Estimates from a network trained on simulations for materials that may not exist (not simulated directly).

Mo(110)/calcite-structured CaCO3(10−14)
functional: ML-r2SCAN+rVV10 with HSE06 band edges
n-type Schottky barrier: 3.02 eV

Ru(0001) on Ga2O3(11−20) (corundum structure)
functional: ML-r2SCAN+rVV10 with HSE06 band edges
n-type Schottky barrier: 1.08 eV